Ge$_{2}$H$_{8}$N$_{2}$O$_{3}$ (Pna2$_{1}$, no. 33) / ML-r2SCAN+rVV10 shifted to the HSE06 gap / refractive index at long wavelengths 1.62
C$_{8}$H$_{6}$N$_{4}$OY (P$\bar{1}$, no. 2) / ML-r2SCAN+SOC / conduction spin splitting coefficient α 0.0000 eV Å
Cu6 F22 Pd1 U1 (P-1, no. 2) / ML-r2SCAN and HSE06 / birefringence 0.089
orthorhombic Ba$_{2}$ZnSb$_{2}$(110) on an InSe(0001) [P$\bar{6}$m2] substrate / ML-r2SCAN+rVV10 with HSE06 band edges / conduction offset (film less substrate) 0.91 eV
CaRb$_{2}$I$_{3}$Cl (Immm, no. 71) / ML-r2SCAN+SOC / r2SCAN gap with the coupling 4.32 eV
Be$_{2}$Au$_{2}$FeSi (P$\bar{3}$m1, no. 164) / ML-r2SCAN / largest atomic moment 2.15 μB
PdIn$_{2}$Rh$_{6}$ (C2/m, no. 12) / ML-r2SCAN / sunlight absorbed by an opaque piece 28.4 %
Cu$_{2}$GdKF$_{8}$ (I222, no. 23) / ML-r2SCAN shifted to the HSE06 gap / birefringence at long wavelengths 0.035
In$_{2}$Ca$_{3}$S$_{6}$ (P3m1, no. 156) / ML-r2SCAN+rVV10 shifted to the HSE06 gap / refractive index at 589 nm (across c) 2.38
Os$_{5}$Zr$_{4}$Mg (P4/mmm, no. 123) / ML-r2SCAN / rms Fermi velocity 7.68 ×10⁵ m/s
Zn$_{3}$AuMn (Cmcm, no. 63) / ML-r2SCAN / formation energy with spin-orbit coupling -0.16 eV/atom
Y$_{2}$GdK$_{3}$Se$_{6}$ (C2/m, no. 12) / ML-r2SCAN+rVV10 shifted to the HSE06 gap / Abbe number 11.5
Zn$_{6}$CaSrF$_{16}$ (P$\bar{1}$, no. 2) / ML-r2SCAN / electron density of states mass 0.49 m_e
Pd5Ge2Si (Pbam) / ML-r2SCAN / daylight through a 10 nm film 25.1 %
I41/amd MoB(001) on P4/nmm LaCuOS(001), fit 2 / ML-r2SCAN+rVV10 / interface dipole 0.37 eV
LiKBr$_{2}$(111) surface (Cmcm, no. 63) / ML-r2SCAN+rVV10 / tensile surface stress averaged over directions 0.04 N/m